Surrogate-model predictions for materials that may not exist (not first-principles results)

ML-r2SCAN meta-GGA gives tetragonal Cd2In6Co3Cu2Pd19 (P4/mmm) an intrinsic resistivity at 300 K of 11.2 μΩ cm.
ML-r²SCAN+D3 predicts that Si–As–Sb–Te–Se glass (9 at.% Si, 27 at.% As, 19 at.% Sb, 14 at.% Te and 31 at.% Se) (remark: a learned potential made the glass) has an estimated electronic band gap ignoring tail states of 1.40 eV.
ML-r²SCAN+rVV10 with HSE06 band edges predicts that SnF3(100) covered by LaMg(110) (remark: this method failed a lab check) has an electron Schottky barrier of 0.47 eV.
ML-r²SCAN+rVV10 gives 2L-Mg2Ga2Se5 (remark: this method failed a lab check) a separation energy per unit area of 0.250 J/m^2.
ML-HSE06 hybrid DFT gives a La substitutional on Ca in orthorhombic Ca2PdO4 (Pbam) (remark: further charges may be stable) a (0/+) charge transition level above the VBM of 1.69 eV.
ML-HSE06 hybrid DFT predicts that monoclinic C8H7O2CsTi (P2_1/c) has an estimated energy gap of 3.88 eV.
ML-r²SCAN+U predicts that trigonal Mn2FeCoRhO9 (P3m1) has an estimated energy gap of 0.24 eV.
ML-r²SCAN+rVV10 gives monoclinic C8H20N2O10 (P2_1/c) a bulk modulus K of 22.6 GPa.
ML-r²SCAN with HSE06 band edges gives a C substitutional on N in tetragonal Ca2NF (I4_1/amd) (under the most favorable growth conditions for the defect) (remark: further charges may be stable) a defect formation energy E^f for a mid-gap Fermi level of 2.11 eV.
ML-r2SCAN meta-GGA predicts that tetragonal Li2BeSnSe4 (I-4) (300 K) has an isotope-pure lattice thermal conductivity (LTC) of 8.0 W/m-K.
ML-r²SCAN+rVV10 predicts that Ta–Te–Se glass (11 at.% Ta, 19 at.% Te and 70 at.% Se) (remark: a learned potential made the glass) has a modulus of elasticity of 17.7 GPa.
ML-r2SCAN meta-GGA predicts that the dilute limit of Ni doping in tetragonal Ge (I4/mmm) has a heat of solution with respect to the pure elemental solute of 0.39 eV.